According to ML-r2SCAN+rVV10, KRbHgAsCl7 [P21/c] has an effective hole mass of 5.7 mₑ.
According to ML-r2SCAN+rVV10, KAg3SnCl6 [P-1] has an effective hole mass of 1.38 mₑ.